{"formula": "Mg2Bi3Pd12Au17", "sg": "#186", "xc": "ML-r2SCAN", "formation energy [eV per atom]": -0.19}
{"formula": "Ca5Cu4Ag6", "sg": "#74", "xc": "ML-PBEsol", "formation energy [eV per atom]": -0.19}